## Ta7MoPt16 in P-3m1, (0001) surface
ML-r²SCAN results
electron work function: 4.84 eV